Estimates for ideal, clean interfaces

At the estimated r2SCAN+rVV10 level, BaBiO<sub>3</sub>(10-1) with a PtCoO<sub>2</sub>(01-12) overlayer (remark: this method failed a lab check: work of separation) shows an ideal work of separation of 1.67 J m-2.